Machine-learning estimates, not calculations

We ran ML-r2SCAN+rVV10 on P63/mmc V2GaC(0001) on C2/m Ni3Sn4(100) and found that its work of separation (WoS) is 3.75 J/m^2.
We ran ML-r2SCAN+rVV10 on fcc Ag(100) on a tetragonal Pt$_3$Ge(101) substrate and found that its work of separation (WoS) is 2.57 J/m^2.
When fcc Cu(111) on a rhombohedral Bi$_4$Te$_3$(10-11) substrate is calculated with ML-r2SCAN+rVV10 (remark: this method failed a lab check: work of separation), the work of separation (WoS) is 1.6 J/m^2.
When cubic ScB$_{12}$(111) on a hexagonal NiSb(0001) substrate is calculated with ML-r2SCAN+rVV10, the work of separation (WoS) is 4.12 J/m^2.
When cubic AlP(110) on an orthorhombic BaH$_2$(100) substrate is calculated with ML-r2SCAN+rVV10, the work of separation (WoS) is 1.28 J/m^2.
When hexagonal Nd(0001) on a cubic CoSi$_2$(111) substrate is calculated with ML-r2SCAN+rVV10, the work of separation (WoS) is 3.88 J/m^2.
When delafossite PtCoO$_2$(0001) on a C40 NbGe$_2$(10-11) substrate is calculated with ML-r2SCAN+rVV10, the work of separation (WoS) is 4.95 J/m^2.
When hexagonal AlN(10-10) on a tetragonal Cs$_2$HgO$_2$(110) substrate is calculated with ML-r2SCAN+rVV10, the work of separation (WoS) is 1.39 J/m^2.
When fluorite-type PrH$_2$(110) on a cubic BAs(110) substrate is calculated with ML-r2SCAN+rVV10 (remark: this method failed a lab check: work of separation), the work of separation (WoS) is 1.37 J/m^2.
When hexagonal LaGa$_2$(0001) on a CsCl-type TbZn(100) substrate is calculated with ML-r2SCAN+rVV10, the work of separation (WoS) is 2.71 J/m^2.
When cubic Ir(110) on a trigonal GaPO$_4$(10-12) substrate is calculated with ML-r2SCAN+rVV10 (remark: this method failed a lab check: work of separation), the work of separation (WoS) is 1.89 J/m^2.
We ran ML-r2SCAN+rVV10 on Fm-3m Yb(100) on Pmc21 AlGaN2(100) [wurtzite (11-20)] (remark: this method failed a lab check: work of separation) and found that its work of separation (WoS) is 2.2 J/m^2.